Estimates, from a fitted model

Each compound, then its ML-estimated atomic volume Ω [Å³]
Zn₅Br₂O₄, 16.75
erbium titanium europium oxide (Er₂Ti₄Eu₆O₁₇), 13.07
samarium palladium germanide (SmPd₂Ge₂), 18.34
Ca₄B₂N₄O, 13.87
RbH₆O₃F₃, 10.94
potassium tungsten iodide (K₂WI₆), 39.0
Na2InBi (P63/mmc), 29.1
KBiTeCl2O4, 20.3
KLaCdI₃Br₃, 37.0
SiH₈C₄Cl₂O₂, 12.12
ZnBa₂H₇AsO₉ (P2₁/c, monoclinic), 11.30
KPd0.7Pt0.3F6, 14.23
Ce2P2AgO, 20.1
lanthanum iron titanium oxide (LaFe₃Ti₂O₁₀), 11.13
CuO₀.₀₄Pd₂.₉₆, 14.02
Sm2B5F21, 13.09